Machine-learning estimates, not calculations

| Crystal | Symmetry | System | Theory | Remark | Result |
|---|---|---|---|---|---|
| B1 MgO | - | Sn$_{Mg}$-Lu$_{Mg}$ | estimated HSE06 hybrid DFT | - | binding energy (positive if they attract) (Lu_Mg(+1) + Sn_Mg(-1) → Lu_Mg–Sn_Mg(0)) 0.73 eV |
| bromellite (BeO) | - | F$_{i}$-Co$_{i}$ | surrogate HSE06 hybrid DFT | shallow levels aren't counted | transition level below conduction band (0/-2) 1.58 eV |
| CaF2 | Fm-3m | Si on F's site next to Y on Ca's site | ML-predicted HSE06 hybrid DFT | shallow levels aren't counted | transition level above valence band (+1/0) 4.42 eV |
| α-quartz SiO2 | P3221 | Br on O's site next to O on Si's site | estimated HSE06 hybrid DFT | shallow levels aren't counted | transition level above valence band (+3/+2) 0.16 eV |